According to ML-DFT (r2SCAN), Mg3Sb2Sn2 (P6_3/mmc) has a lowest plasmon of 13.4 eV.

According to ML-DFT (r2SCAN), Nb2AlSn (P4/mmm) has a lowest plasmon of 18.1 eV.

At the ML-DFT (r2SCAN) level, Y4PNSe2 (P2/m) shows a lowest plasmon of 14.4 eV.

According to ML-DFT (r2SCAN), LaSc2Ga6 (P-1) has a lowest plasmon of 13.9 eV.

According to ML-DFT (r2SCAN), La3Tl3Ga8 (Immm) has a lowest plasmon of 12.7 eV.

At the ML-DFT (r2SCAN) level, W3AlC4 (Pm-3m) shows a lowest plasmon of 22.2 eV.

According to ML-DFT (r2SCAN), Gd3RuRh2In3 (P-62m) has a lowest plasmon of 13.1 eV.

At the ML-DFT (r2SCAN) level, BaMnCr3 (Cmcm) shows a lowest plasmon of 10.5 eV.

At the ML-DFT (r2SCAN) level, Bi3Mg3IrPtZn (P-6) shows a lowest plasmon of 14.1 eV.

According to ML-DFT (r2SCAN), SrMgCu2Sn2 (P21/c) has a lowest plasmon of 12.3 eV.

At the ML-DFT (r2SCAN) level, ScLa (Pmmn) shows a lowest plasmon of 10.3 eV.

At the ML-DFT (r2SCAN) level, Sc3In2P10O13 (P-1) shows a lowest plasmon of 2.2 eV.

According to ML-DFT (r2SCAN), Er2RuAuN (P4/mmm) has a lowest plasmon of 12.3 eV.

At the ML-DFT (r2SCAN) level, Ru3MgIn2 (P4/mmm) shows a lowest plasmon of 15.8 eV.

At the ML-DFT (r2SCAN) level, Ba3Cd3In6Pd3Pt5Rh3 (Imm2) shows a lowest plasmon of 10.7 eV.

At the ML-DFT (r2SCAN) level, BaSr4In2 (Cmm2) shows a lowest plasmon of 8.7 eV.